Predictions of a model fitted to DFT (not calculations).

[ML-r2SCAN+rVV10] Ag₂SO₄(111) with a TaB₂(101̄1) overlayer (remark: this method failed a lab check): work of interfacial separation = 1.29 J/m^2
[ML-r2SCAN+rVV10] Mg(101̄1) with a Cu₂ZnSiTe₄(001) overlayer, coincidence cell 4 (remark: this method failed a lab check): work of interfacial separation = 0.98 J/m^2
[ML-r2SCAN+rVV10] R-3m Sr2NBr(0001) on Fm-3m La(111), fit 3 (remark: this method failed a lab check): work of interfacial separation = 0.95 J/m^2
[ML-r2SCAN+rVV10] NaLuS₂(101̄4) with a Ti₂N(110) overlayer (remark: this method failed a lab check): work of interfacial separation = 1.69 J/m^2
[ML-r2SCAN+rVV10] Sc₂O₂S(0001) with a MgBr₂(0001) overlayer (remark: this method failed a lab check): work of interfacial separation = 0.23 J/m^2
[ML-r2SCAN+rVV10] P-6m2 MoP(10-11) on P-3m1 HfS2(0001) (remark: this method failed a lab check): work of interfacial separation = 1.11 J/m^2
[ML-r2SCAN+rVV10] WB(112) with a TiC(100) overlayer (remark: this method failed a lab check): work of interfacial separation = 3.52 J/m^2
[ML-r2SCAN+rVV10] cubic ZnS(111)A with a rhombohedral GeTe(112̄0) overlayer, coincidence cell 2 (remark: this method failed a lab check): work of interfacial separation = 0.57 J/m^2
[ML-r2SCAN+rVV10] InGaAs₂(100) [zincblende (110)] with a BaF₂(110) overlayer (remark: this method failed a lab check): work of interfacial separation = 0.67 J/m^2
[ML-r2SCAN+rVV10] HfW₂(111) with an Y₂Si₂O₇(110) overlayer, coincidence cell 3 (remark: this method failed a lab check): work of interfacial separation = 2.27 J/m^2
[ML-r2SCAN+rVV10] NaScO₂(101̄4) with a V₂B₃(010) overlayer (remark: this method failed a lab check): work of interfacial separation = 1.56 J/m^2
[ML-r2SCAN+rVV10] trigonal SiO₂(101̄0) with a NiSi₂(111) overlayer (remark: this method failed a lab check): work of interfacial separation = 2.20 J/m^2